Estimates for ideal, clean interfaces

## film of Sc5Si3 (10-10) on CuRhO2 (01-12)
ML-predicted r2SCAN+rVV10 results
remark: this method failed a lab check: work of separation
ideal work of separation: 3.6 J m-2

## film of Ta2Ni (110) on Pt (111)
ML-predicted r2SCAN+rVV10 results
ideal work of separation: 6.2 J m-2

## P63/mmc Re(10-10) on Fm-3m Rh2P(100)
ML-predicted r2SCAN+rVV10 results
ideal work of separation: 5.5 J m-2

## film of MgF2 (100) on ScNiBi (110)
ML-predicted r2SCAN+rVV10 results
ideal work of separation: 0.5 J m-2

## film of WC (11-20) on Rh (100)
ML-predicted r2SCAN+rVV10 results
ideal work of separation: 5.1 J m-2

## film of Ti5Si4 (001) on Ag2O (100)
ML-predicted r2SCAN+rVV10 results
remark: this method failed a lab check: work of separation
ideal work of separation: 4.9 J m-2

## Ce (111) on a VN (001) (rock salt type) substrate
ML-predicted r2SCAN+rVV10 results
remark: this method has passed no lab check, and failed one on pairs that react
ideal work of separation: 2.6 J m-2

## Im-3m Fe(110) on Pm-3m TmIn3(100)
ML-predicted r2SCAN+rVV10 results
ideal work of separation: 2.4 J m-2

## P6/mmm SrPd5(10-10) on P4/mbm V3B2(110)
ML-predicted r2SCAN+rVV10 results
ideal work of separation: 4.8 J m-2

## film of Bi2Ir2O7 (100) on Cu3VS4 (100)
ML-predicted r2SCAN+rVV10 results
remark: this method failed a lab check: work of separation
ideal work of separation: 1.1 J m-2

## film of InSb (100) on CaBr2 (010)
ML-predicted r2SCAN+rVV10 results
ideal work of separation: 0.2 J m-2

## Cmcm BaPd(010) on Fm-3m NbC(100)
ML-predicted r2SCAN+rVV10 results
ideal work of separation: 1 J m-2

## film of PdCu3 (111) on NaMgAs (001)
ML-predicted r2SCAN+rVV10 results
remark: this method failed a lab check: work of separation
ideal work of separation: 1 J m-2

## P-6m2 NbN(10-11) on Im-3 IrAs3(100)
ML-predicted r2SCAN+rVV10 results
remark: this method failed a lab check: work of separation
ideal work of separation: 2.7 J m-2

## film of tetragonal MoO2 (100) on CrN (100)
ML-predicted r2SCAN+rVV10 results
remark: this method failed a lab check: work of separation
ideal work of separation: 0.9 J m-2

## film of NbIr (100) on Pt2Si (101)
ML-predicted r2SCAN+rVV10 results
ideal work of separation: 3.7 J m-2

## Fd-3m ZrW2(100) on I4/mcm W2B(101)
ML-predicted r2SCAN+rVV10 results
ideal work of separation: 5.4 J m-2

## P6/mmm YGa2(0001) on Fm-3m Rb2PbCl6(111)
ML-predicted r2SCAN+rVV10 results
remark: this method failed a lab check: work of separation
ideal work of separation: 3.5 J m-2

## P-3m1 Ta2C(0001) on Pbcm PbO(100)
ML-predicted r2SCAN+rVV10 results
remark: this method failed a lab check: work of separation
ideal work of separation: 1 J m-2

## film of K (100) on ScB2 (0001)
ML-predicted r2SCAN+rVV10 results
ideal work of separation: 1.7 J m-2

## film of SrTl (100) on Y3Ge5 (001)
ML-predicted r2SCAN+rVV10 results
ideal work of separation: 1.5 J m-2

## P63/mmc AuSn(0001) on R-3c Fe2O3(01-12)
ML-predicted r2SCAN+rVV10 results
remark: this method failed a lab check: work of separation
ideal work of separation: 1.1 J m-2

## film of P (010) on FeBO3 (10-11)
ML-predicted r2SCAN+rVV10 results
ideal work of separation: 0.4 J m-2

## film of Mo3Ga (100) on ScS (100)
ML-predicted r2SCAN+rVV10 results
ideal work of separation: 2 J m-2